Machine-learning estimates, not calculations

MgAl₂O₄(110) [Fd-3m]/LiF(100) [Fm-3m] stack / ML-r2SCAN+rVV10 / interfacial work of separation: 0.63 J/m^2
P63/mmc Tc(10-10) on P6/mmm CoSn(0001) / ML-r2SCAN+rVV10 / interfacial work of separation: 5 J/m^2
I41/amd Mo2N(001) on Fd-3m ZrMo2(100) / ML-r2SCAN+rVV10 / interfacial work of separation: 3.78 J/m^2
P-6m2 ZrTe(10-10) on Pm-3n Mo3Ge(100) / ML-r2SCAN+rVV10 / interfacial work of separation: 1.73 J/m^2